Neural-network predictions for real and hypothetical materials.

When the ZnO–In₀.₃₇₅Ga₀.₆₂₅N heterointerface, pseudomorphic on ZnO(101̄0) is calculated with ML-HSE06 + SOC (remark: this method failed a lab check), the CBM of In₀.₃₇₅Ga₀.₆₂₅N relative to ZnO is -0.55 eV.

When amorphous Cr69Zr16Al15 oxide is calculated with ML-r2SCAN with HSE06's shift (remark: a learned potential made the glass; this method failed a lab check), the estimated Tauc gap is 3.83 eV.